Machine-learning estimates, not calculations

Q: What does ML-estimated HSE06 give for a magnesium atom occupying a hafnium site beside a Cd_Hf substitution in HfO2 (Pca21) (remark: shallow levels aren't counted)?
A: The ε(-1/-2) above the valence band maximum is 1.4 eV.

Task: estimate the estimated HSE06 result for a complex of Mg on the Zr site and S on the O site in monoclinic ZrO2 (remark: shallow levels aren't counted).
Answer: thermodynamic +4/+2 level above the valence band 1.53 eV

Task: estimate the ML-predicted HSE06 result for the Nb_Ga-Ti_Ga pair in β-Ga2O3 (remark: shallow levels aren't counted).
Answer: ε(+2/+1) − E_V 3.09 eV

Task: estimate the ML-estimated HSE06 result for the C-on-O substitution in the first coordination shell of Lu at a site normally held by Be in wurtzite BeO (remark: shallow levels aren't counted).
Answer: position of the +5/+4 level above the VBM 0.2 eV

Task: estimate the ML-predicted HSE06 result for a nearest-neighbor pair of a Co interstitial and Na in place of one W atom in tungstenite (WS2) (P63/mmc) (remark: shallow levels aren't counted).
Answer: transition level above valence band (-1/-2) 0.57 eV

Task: estimate the ML-estimated HSE06 result for Mg on Zn's site next to interstitial S in zinc-blende ZnS (remark: shallow levels aren't counted).
Answer: transition level for +1/0 relative to the VBM 0.48 eV

Q: What does surrogate HSE06 give for Ca in place of one Si atom next to substitutional Mg on the Si sublattice in beta-Si3N4 (remark: shallow levels aren't counted)?
A: The transition level above valence band (-2/-3) is 2.44 eV.

Task: estimate the ML-HSE06 result for the 1NN complex of a single N interstitial with the V_Cu defect in cuprite Cu2O (remark: shallow levels aren't counted).
Answer: +2/+1 thermodynamic level (from VBM) 0.38 eV

Task: estimate the ML-HSE06 result for a complex of a phosphorus atom occupying a silicon site and strontium in place of one carbon atom in 3C-SiC (remark: shallow levels aren't counted).
Answer: (0/-1) level measured from the valence band maximum 2.12 eV

Task: estimate the estimated HSE06 result for the 1NN complex of the H interstitial with C occupying one O site in rutile GeO2 (P42/mnm) (remark: shallow levels aren't counted).
Answer: ε(+5/+3) − E_V 0.91 eV

Q: What does ML-HSE06 give for the Mn_In substitutional defect and O at an interstitial site on neighbouring sites in InGaZnO4 (P2/m) (an ordered alloy) (remark: shallow levels aren't counted)?
A: The +2/+1 charge-state transition energy above the VBM is 0.46 eV.

Task: estimate the ML-predicted HSE06 result for Ag substituting for Si in the first coordination shell of the N-on-O substitution in α-quartz SiO2 (P3221) (remark: shallow levels aren't counted).
Answer: (+1/0) level measured from the valence band maximum 2 eV

Task: estimate the estimated HSE06 result for one H atom in an interstitial position immediately neighbouring Sn at a site normally held by Mo in 2H-MoS2 (remark: shallow levels aren't counted).
Answer: ε(0/-1) − E_V 0.06 eV

Q: What does ML-estimated HSE06 give for the Mo_In-Re_In pair in bixbyite In2O3 (remark: shallow levels aren't counted)?
A: The +4/+3 charge-state transition energy above the VBM is 1.39 eV.

Task: estimate the surrogate HSE06 result for one Mn atom in place of a host Si atom next to Cu occupying one Si site in diamond cubic Si (Fd-3m) (remark: shallow levels aren't counted).
Answer: E(0/-1) − E_VBM 0.59 eV

Q: What does surrogate HSE06 give for Hf on Al's site next to Mo on Al's site in α-Al2O3 (R-3c) (remark: shallow levels aren't counted)?
A: The ε(0/-1) above the valence band maximum is 6.58 eV.